Estimated by a model fitted to DFT

ML-HSE06 gives an O interstitial beside a Cu_i interstitial in baddeleyite-type HfO2 (remark: shallow levels aren't counted) a transition level above valence band (0/-1) of 2.96 eV.